* Sr$_{2}$ZnSnSi$_{2}$ (space group P6$_{3}$/mmc, no. 194): ML-r2SCAN G 34 GPa
* Mg$_{2}$Si(110) on CuGaS$_{2}$(101): ML-r²SCAN+rVV10 with HSE06 band edges valence band offset ΔE$_{v}$ (positive if lower in CuGaS$_{2}$) 1.0 eV
* ErBiW$_{2}$O$_{9}$ (space group Pnma, no. 62): ML-r2SCAN G 44 GPa
* CuO$_{2}$ (copper peroxide) (space group Pbca, no. 61), (001) facet, from the bulk band edges: ML-HSE06 VBM depth below vacuum 6.7 eV
* Ni2CdSn (space group P-1): ML-r²SCAN+rVV10 bulk modulus B$_{0}$ 128 GPa
* KBaCrS$_{4}$ (space group P2$_{1}$/m, no. 11): ML-r²SCAN+rVV10 G 11 GPa
* KTa$_{3}$O$_{8}$ (space group C2/c, no. 15), potassium-on-tantalum antisite ($\mathrm{K_{Ta}}$), defect formation energy minimized over growth conditions: ML-r²SCAN with HSE06 band edges (remark: further charges may be stable) defect formation energy with E$_{F}$ halfway between the VBM and CBM 4.6 eV
* Re(0001) on BN(0001) (layered boron nitride structure): ML-r²SCAN+rVV10 with HSE06 band edges electron injection barrier 2.8 eV